Machine-learning estimates, not calculations

Q: What does ML-predicted r²SCAN+rVV10 give for the Ta2Si(101)/KZnF3(100) interface (remark: this method failed a lab check: work of separation)?
A: The work per unit area to separate the interface into two free surfaces is 1.39 J/m2.

Task: estimate the ML-predicted r²SCAN+rVV10 result for Pm-3m Pd3Sn(111) on P-3m1 CaZn2As2(0001) (remark: this method failed a lab check: work of separation).
Answer: work per unit area to separate the interface into two free surfaces 1.45 J/m2

Task: estimate the ML-predicted r²SCAN+rVV10 result for the interface between Cr(110) and B-terminated Mo2B(001) (remark: this method has passed no lab check, and failed one on pairs that react).
Answer: reversible work per unit area to separate the interface into two free surfaces 4.91 J/m2

Q: What does ML-predicted r²SCAN+rVV10 give for the TiSi2(010) (Cmcm)/NiGe(011) interface?
A: The work per unit area to separate the interface into two free surfaces is 2.85 J/m2.